Estimates, from a fitted model

# ML-estimated thermal conductivity [W m⁻¹ K⁻¹]; ML-estimated Debye θ [K]
Bi<sub>2</sub>Ga<sub>4</sub>Se<sub>9</sub> 0.89 197
NaYGeS<sub>4</sub> 1.67 266
Sc0.13Al0.87N 8.5 846
Ca4Gd0.85Y0.15B3O10 2.13 503
Ba<sub>2</sub>Gd<sub>4</sub>TaNb<sub>3</sub>O<sub>18</sub> 1.23 404
Mo<sub>6</sub>PtW<sub>2</sub>S<sub>17</sub> 19.7 300
ZnSnP<sub>0.65</sub>As<sub>1.35</sub> 2.89 300
NdRb2LiF6 1.17 291
SbBrF<sub>10</sub> (Ibca) 1.06 193
Ca1.008Mg0.8856Sr0.0984Fe0.005Mn0.003C2O6 (R-3) 5.00 559
Ti2B2O7 6.7 636
TbLaO<sub>3</sub> 2.17 399
Cd<sub>0.65</sub>Sr<sub>0.35</sub>F<sub>2</sub> (Fm-3m) 2.13 313
Ag3NbSe4 0.99 159
BaAl<sub>2</sub>GeSe<sub>6</sub> 0.69 223
Sr0.62Ca0.38F2 3.85 407
K<sub>2</sub>AgCl<sub>3</sub> 0.97 206
CuAl0.15Ga0.85Te2 4.28 227
Ca2.958Mn0.003Fe0.099Al1.746Ga0.194Si3O12 6.3 804
Cd<sub>2</sub>Ge 12.1 231
Cu<sub>2</sub>N<sub>2</sub>O<sub>7</sub> 2.15 285
Sb<sub>2</sub>Se<sub>1.44</sub>Te<sub>1.56</sub> 0.89 176
LiEr0.04In0.96F4 (I41/a) 2.85 352
TlAg<sub>9</sub>S<sub>5</sub> 0.219 150
CoGe<sub>3</sub> 15.9 388
NiS<sub>1.2</sub>Se<sub>0.8</sub> 4.51 354
BiSe<sub>0.9</sub>S<sub>0.1</sub> 0.59 157
Sb<sub>4</sub>Hf<sub>3</sub>Pt<sub>3</sub> 2.43 248
Li<sub>3</sub>Sm<sub>3</sub>P<sub>4</sub> 2.67 363
Mn0.97Fe0.02Mg0.0046Al0.0004CO3 4.58 523
Y<sub>4</sub>Si<sub>2</sub>Se<sub>3</sub>O<sub>7</sub> 2.94 394
Cs<sub>4</sub>MnCl<sub>6</sub> 0.67 157